Calculated results with some random noise added

1. germanium (Ge), Mn_{i} migration, 2+ charge state, unpaired electrons: 5: approximate DFT (r2SCAN) migration barrier (in all three dimensions) 0.43 eV